Machine-learning estimates, not calculations

| Compound | Theory | Remark | Work of separation W_sep [J m⁻²] |
|---|---|---|---|
| film of F-43m BeS(110) on I4/mcm TlInTe2(110) | ML-predicted r2SCAN+rVV10 | - | 0.3 |
| R-3m LiPb(10-11) on I4/mcm W5Si3(100) | ML-predicted r2SCAN+rVV10 | - | 2 |
| Fm-3m Ni(100) on Pm-3n W(110) | ML-predicted r2SCAN+rVV10 | - | 5.2 |
| P-6m2 MoC(11-20) on P41212 TeO2(101) | ML-predicted r2SCAN+rVV10 | this method failed a lab check: work of separation | 2 |
| film of Fm-3m TiC(100) on P4/mmm TiAlN2(110) [rock salt (100)] | ML-predicted r2SCAN+rVV10 | - | 4 |
| film of I4/mmm Ba2ZrO4(001) on I4/mmm Ca4Bi2O(001) | ML-predicted r2SCAN+rVV10 | - | 0.6 |
| film of P4/mmm PdHg(110) on Im-3m Li(110) | ML-predicted r2SCAN+rVV10 | - | 2.1 |
| film of P63/mmc Ti(10-11) on Cmcm Fe3Al2Si4(010) | ML-predicted r2SCAN+rVV10 | - | 4.1 |
| film of P4/mmm FePd(101) on P63/mmc Lu(0001) | ML-predicted r2SCAN+rVV10 | - | 3.7 |
| film of Pm-3m PdCu3(100) on Cmmm Ta5B6(010) | ML-predicted r2SCAN+rVV10 | - | 5 |
| film of Pm-3m RuAl(100) on P-3m1 Ge2As2Te5(0001) | ML-predicted r2SCAN+rVV10 | this method failed a lab check: work of separation | 3.1 |
| Ir(111)/B-terminated Mo2B(001) (CuAl2 structure) | ML-predicted r2SCAN+rVV10 | this method has passed no lab check, and failed one on pairs that react | 4.8 |
| Cmcm SrSn(010) on P63/mcm Nb5N6(10-12) | ML-predicted r2SCAN+rVV10 | - | 1.3 |
| Pnnm NiSb2(010) on Pm-3m LaMg(100) | ML-predicted r2SCAN+rVV10 | - | 3 |
| film of Pm-3m Cu3Au(100) on Fm-3m Cu(110) | ML-predicted r2SCAN+rVV10 | - | 3.3 |
| film of I4/mmm ZrH2(101) on P63/mmc Er(10-10) | ML-predicted r2SCAN+rVV10 | - | 2.3 |
| film of P42/nmc HfO2(101) on P-62m CaAgAs(10-10) | ML-predicted r2SCAN+rVV10 | - | 1.3 |
| film of P21/m HfTe3(001) on Fm-3m Co2FeAl(110) | ML-predicted r2SCAN+rVV10 | - | 1.8 |
| Cmcm Hf3AlN(021) on I4/mmm TiH2(101) | ML-predicted r2SCAN+rVV10 | - | 3 |
| P63/mmc C(0001) on Pm-3m ThTe(111) | ML-predicted r2SCAN+rVV10 | - | 1.2 |
| film of I4/mmm WSi2(101) on R-3m HgIn(10-14) | ML-predicted r2SCAN+rVV10 | - | 1.7 |
| film of I4/mmm TiGa3(112) on P4/mmm CoPt(101) | ML-predicted r2SCAN+rVV10 | - | 3.9 |
| film of P4/mmm NbRu(110) on R-3c CaCO3(0001) | ML-predicted r2SCAN+rVV10 | this method failed a lab check: work of separation | 1.1 |
| film of Pm-3m CoGa(110) on Pm-3m ScRh3(111) | ML-predicted r2SCAN+rVV10 | - | 3.6 |
| film of P3121 AlAsO4(01-12) on I4/mmm Sr4As2O(001) | ML-predicted r2SCAN+rVV10 | - | 1.6 |
| film of Im-3m W(110) on Fd-3m ScNi2(111) | ML-predicted r2SCAN+rVV10 | - | 5 |
| Fm-3m Cu(100) on I4/mcm W5Si3(100) | ML-predicted r2SCAN+rVV10 | - | 2.9 |
| Pna21 BeSiN2(010) on Pnma GeS(100) | ML-predicted r2SCAN+rVV10 | - | 0.7 |
| film of P4/mcc NbTe4(100) on Pnma NiGe(011) | ML-predicted r2SCAN+rVV10 | - | 0.7 |
| P63/mmc Ti(10-10) on I41/amd NbBO4(110) | ML-predicted r2SCAN+rVV10 | this method failed a lab check: work of separation | 3.7 |
| film of Pnma NiGe(011) on R-3m ScAlCO(01-12) | ML-predicted r2SCAN+rVV10 | this method failed a lab check: work of separation | 1.4 |
| film of C2/m Nb2Se(001) on I4/m Nb4N5(001) | ML-predicted r2SCAN+rVV10 | - | 1.4 |